Approximate values from a learned model (not simulated directly):

Ca1 O7 P2 Pd1 (Imma), Pd antisite on the Ca site, at the allowed chemical potentials that minimize its formation energy; ML-r2SCAN with HSE06 band edges (remark: further charges may be stable); defect formation energy at mid-gap 0.50 eV
Co2 Hg1 Se4 (Fd-3m), Co antisite on the Hg site, at the allowed chemical potentials that minimize its formation energy; ML-r2SCAN with HSE06 band edges (remark: further charges may be stable); defect formation energy at mid-gap 0.28 eV
zirconia (ZrO₂) (Pca2₁), Zr-site Sn, at the allowed chemical potentials that minimize its formation energy; ML-r2SCAN with HSE06 band edges (remark: further charges may be stable); defect formation energy at mid-gap 0.68 eV
manganese molybdate (MnMoO₄) (P2/c), interstitial O, at the allowed chemical potentials that minimize its formation energy; ML-r2SCAN with HSE06 band edges (remark: further charges may be stable); defect formation energy at mid-gap 2.87 eV
SrZr(PO4)2 (P-1), V on Sr's site, in the growth that favours it most; ML-r2SCAN with HSE06 band edges (remark: further charges may be stable); defect formation energy at mid-gap 1.55 eV
Cu2 Mo1 Se4 (P-42m), Se-site F, at the allowed chemical potentials that minimize its formation energy; ML-r2SCAN+rVV10 with HSE06 band edges (remark: further charges may be stable); defect formation energy at mid-gap 1.68 eV
As4 Cd1 Ga4 S1 (R3m), S-site N, at the allowed chemical potentials that minimize its formation energy; ML-r2SCAN with HSE06 band edges (remark: further charges may be stable); defect formation energy at mid-gap 1.33 eV
tin(IV) selenite (Sn(SeO₃)₂) (P2₁/c), Sn-site vanadium, at the allowed chemical potentials that minimize its formation energy; ML-r2SCAN with HSE06 band edges (remark: further charges may be stable); defect formation energy at mid-gap 0.49 eV
Ge2 O1 S2 Se3 Te2 (P222₁), O antisite on the Se site, at the allowed chemical potentials that minimize its formation energy; ML-r2SCAN+rVV10 with HSE06 band edges (remark: further charges may be stable); defect formation energy at mid-gap 0.72 eV
Zn₂P₄O₁₂·8H₂O (P-1), P-site Te; an ML model of the study of a defect (r2SCAN, against HSE06's band edges) (remark: further charges may be stable); E_f(defect) at EF = (EV + EC)/2 for the most favorable chemical potentials 2.13 eV
S12 Sc2 W3 (Pbcn), Sc antisite on the W site, at the allowed chemical potentials that minimize its formation energy; ML-r2SCAN with HSE06 band edges (remark: further charges may be stable); defect formation energy at mid-gap 3.01 eV
N11 Nd3 Si6 (P4bm), Si-site Sb; an ML model of the study of a defect (r2SCAN, against HSE06's band edges, with one trapped carrier's self-interaction removed) (remark: further charges may be stable); E_f(defect) at EF = (EV + EC)/2 for the most favorable chemical potentials 2.84 eV
WSe2 (P63/mmc), Re on W's site; an ML model of the study of a defect (r2SCAN+rVV10, against HSE06's band edges) (remark: further charges may be stable); E_f(defect) at EF = (EV + EC)/2 for the most favorable chemical potentials 0.75 eV
Al1 Mg1 Se4 Y1 (Imma), vacant Y site, at the allowed chemical potentials that minimize its formation energy; ML-r2SCAN+rVV10 with HSE06 band edges (remark: further charges may be stable); defect formation energy at mid-gap 2.66 eV
calcium zirconate (CaZrO₃) (Pnma), O-site Ir, at the allowed chemical potentials that minimize its formation energy; ML-r2SCAN with HSE06 band edges (remark: further charges may be stable); defect formation energy at mid-gap 3.41 eV
Bi4Sb2O11 (P-1), O vacancy, in the growth that favours it most; ML-r2SCAN with HSE06 band edges (remark: further charges may be stable); defect formation energy at mid-gap 0.71 eV